Rough figures, taken from calculations and perturbed at random

compound  space group  case  theory  remark  result
wurtzite GaN  -  diffusion of Ga-site Ca via Ga vacancies, -4 charge state  approximate r²SCAN  The guest and the vacancy have formal charges of one sign, so they may repel, and be kept together only by the definition  migration barrier in the (0 0 1) plane 2.52 eV
hexagonal La2O3  P-3m1  Al on La's site next to F on O's site  approximate HSE  -  pair binding energy ((Al_La-F_O)¹⁺ formed from Al_La⁰ + F_O¹⁺, positive if bound) 0.35 eV
monoclinic Ga₂O₃  -  substitutional In impurity at the Ga site paired with a substitutional S impurity at the O site (In_Ga–S_O)  approximate HSE  -  pair binding energy ((In_Ga-S_O)⁰ formed from In_Ga⁰ + S_O⁰, positive if bound) -0.52 eV
2H-AlN  -  substitutional C impurity at the N site paired with a substitutional S impurity at the N site (C_N–S_N)  approximate HSE  -  pair binding energy ((C_N-S_N)²⁺ formed from C_N¹⁺ + S_N¹⁺, positive if bound) -0.22 eV
cubic InP  F4̄3m, No. 216  substitutional Cd impurity at the In site paired with a substitutional Zn impurity at the In site (Cd_In–Zn_In)  approximate HSE  Cd_In–Zn_In(-1) may not be converged  E(1-/2-) - E_VBM 0.16 eV
bixbyite Sc₂O₃  -  diffusion of Sc-site Sn via Sc vacancies, -2 charge state  approximate HSE  -  three-dimensional migration energy 2.76 eV
cubic MgO  Fm3̄m, No. 225  substitutional Li impurity at the Mg site (Li_Mg)  approximate HSE  -  E(1+/0) - E_VBM -0.16 eV
rutile SnO₂  -  interstitial N diffusion, +3 charge state  approximate r²SCAN  -  ΔE_m ([0 0 1] direction) 0.44 eV
c-Si  -  substitutional B atom paired with C in an interstitial position (B_Si–Cᵢ)  approximate HSE  -  E_CBM - E(1+/0) 1.15 eV
baddeleyite (ZrO₂)  -  substitutional La impurity at the Zr site paired with a substitutional Si impurity at the Zr site (La_Zr–Si_Zr)  approximate HSE  the host may rearrange around La_Zr–Si_Zr(+1); the host may rearrange around La_Zr–Si_Zr(+2)  E(2+/1+) - E_VBM 0.04 eV
theta-Al₂O₃  -  substitutional F impurity at the O site paired with an O-site vacancy (F_O–V_O)  approximate HSE  -  pair binding energy ((F_O-V_O)¹⁻ formed from F_O¹⁻ + V_O⁰, positive if bound) 0.93 eV
4H-SiC  P6₃mc, No. 186  substitutional B impurity at the C site paired with a substitutional Cl impurity at the C site (B_C–Cl_C)  approximate HSE  -  E_CBM - E(1+/0) 0.52 eV
HfSiO4  I41/amd  F on O's site next to La on Hf's site  approximate HSE  -  pair binding energy ((F_O-La_Hf)¹⁺ formed from F_O¹⁺ + La_Hf⁰, positive if bound) -0.02 eV
anatase TiO₂  -  substitutional F impurity at the O site paired with a Ti-site vacancy (F_O–V_Ti)  approximate HSE  the host may rearrange around F_O–v_Ti(+1)  E(1+/3-) - E_VBM 1.91 eV
h-BN  P63/mmc  Mg on B's site next to a vacancy of B  approximate HSE  Mg_B–v_B(-4) may not be converged; Mg_B–v_B can rearrange into a lower defect; v_B(-3) may not be converged; v_B can rearrange into a lower defect  pair binding energy ((Mg_B-V_B)⁴⁻ formed from Mg_B¹⁻ + V_B³⁻, positive if bound) 0.19 eV
sinoite (Si₂N₂O)  -  substitutional Al impurity at the Si site paired with a substitutional C impurity at the N site (Al_Si–C_N)  approximate HSE  the host may rearrange around Al_Si–C_N(+2)  E(2+/0) - E_VBM 0.76 eV
monoclinic ordered Hf₀.₅Zr₀.₅O₂  Pc, No. 7  substitutional Sr impurity at the Hf site paired with a substitutional Ti impurity at the Hf site (Sr_Hf–Ti_Hf), ordered mixed crystal  approximate HSE  the host may rearrange around Sr_Hf–Ti_Hf(0)  E(0/2-) - E_VBM 0.76 eV
α-quartz SiO2  P3221  S on O's site next to interstitial K  approximate HSE  S_O–K_i(+1) is lower with its parts further apart; the host may rearrange around S_O–K_i(-1)  E(1+/1-) - E_VBM 6.28 eV
c-In₂O₃  -  substitutional Si impurity at the In site paired with a substitutional Zn impurity at the In site (Si_In–Zn_In)  approximate HSE  the host may rearrange around Si_In–Zn_In(+2); the host may rearrange around Zn_In(+1)  pair binding energy ((Si_In-Zn_In)²⁺ formed from Si_In¹⁺ + Zn_In¹⁺, positive if bound) 0.69 eV
alpha-Ge  -  substitutional Bi atom paired with O in an interstitial position (Bi_Ge–Oᵢ)  approximate HSE  -  pair binding energy (neutral pair from neutral constituents, positive if bound) -0.51 eV
m-HfO₂  -  substitutional La impurity at the Hf site paired with a substitutional Sc impurity at the Hf site (La_Hf–Sc_Hf)  approximate HSE  the host may rearrange around La_Hf–Sc_Hf(+1); a lower state of La_Hf–Sc_Hf(+1) may be missing; the host may rearrange around La_Hf–Sc_Hf(0)  E(1+/0) - E_VBM 0.75 eV
rhombohedral LaAlO3  R-3c  N on O's site next to N on O's site  approximate HSE  -  E_CBM - E(0/2-) 2.93 eV
3C-GaP  -  substitutional O impurity at the P site paired with a substitutional Zn impurity at the Ga site (O_P–Zn_Ga)  approximate HSE  -  pair binding energy (neutral pair from neutral constituents, positive if bound) 1.57 eV
cubic Y₂O₃  Ia3̄, No. 206  substitutional Zr impurity at the Y site paired with H in an interstitial position (Zr_Y–Hᵢ)  approximate HSE  -  pair binding energy ((Zr_Y-Hᵢ)²⁺ formed from Zr_Y¹⁺ + Hᵢ¹⁺, positive if bound) -0.61 eV